Sc₂Mn₃Ag₂Pd₁₈Au₁₄ in Cm, No. 8 was studied in ML-r2SCAN, where its ΔE_f equals -0.35 eV atom⁻¹.
Mn2CrTaO6 in C2/c was studied in ML-r²SCAN+U, where its B_0 equals 170 GPa.
CeRh₂Co₃ in P6/mmm, No. 191 was studied in ML-PBEsol, where its estimated band gap equals 0.00 eV.
CrCu₃O₆ in C2/c, No. 15 was studied in ML-r²SCAN+U, where its ΔE_f equals -1.04 eV atom⁻¹.
An In_Cd center in ordered Cd₀.₅Zn₀.₅O in Pna2₁, No. 33 was studied in ML-DD-RSH-CAM (remark: further charges may be stable), where its donor level (+/0) above E_v equals 2.46 eV.
Within ML-r²SCAN with hybrid band edges, amorphous Al0.9Si0.1N1.03 on 4H-SiC (remark: a learned potential made the glass; this method failed a lab check) is found to have a conduction band lineup (insulator measured from the semiconductor) of 0.45 eV.
A pair of Sr_Ga and Ga_Sr antisite defects in SrRh₂Ga₂ in P4/nmm, No. 129 (charge: 0) was studied in ML-r2SCAN, where its energy cost of swapping two nearby atoms equals 2.94 eV.
A (110) slab of Ba₂CaWO₆ in Fm-3m, No. 225 was studied in an ML model of the study of adsorption in HSE06 (starting from r²SCAN+rVV10's structures), where its hybrid-DFT (HSE06) adsorption energy for *H equals -0.02 eV.
a Zn (0001) contact to ML PtSe₂ was studied in ML-r²SCAN+rVV10 with HSE06 band edges (remark: this method failed a lab check), where its n-type barrier height equals 0.61 eV.
RbCeO(AsO₄) in C2/c, No. 15 was studied in ML-r2SCAN, where its valence-band hole effective mass equals 3.16 m₀.
The (0001) surface of Ag3LaV2O8 in P-3m1 was studied in ML-r2SCAN, where its valence band maximum below the vacuum level equals 6.28 eV.
amorphous Ge₁₀Sb₄Te₈₂Se₄ was studied in ML-r²SCAN+D3 (remark: a learned potential made the glass), where its formation energy E_f equals 0.08 eV atom⁻¹.
Within ML-r²SCAN+rVV10 with HSE06 band edges, KYS₂ (0001) [R-3m] on a GaAs (111)A [F-43m] substrate, fit 3 is found to have a valence band lineup (film measured from the substrate) of 0.67 eV.
Be migration by the vacancy mechanism in CdBe3Se4 in Amm2 (charge: 2, path: the easiest) was studied in ML-HSE06 on a learned potential's paths, where its migration energy equals 1.24 eV.
Within ML-r²SCAN+rVV10 with HSE06 band edges, FePt (001) [P4/mmm] on top of Ba₂ZrO₄ (001) [I4/mmm] (remark: this method failed a lab check) is found to have an n-type barrier height of 0.68 eV.
NaLiAs2W2O12 in P-1 was studied in ML-r2SCAN, where its r2SCAN-calculated ε_inf equals 3.80.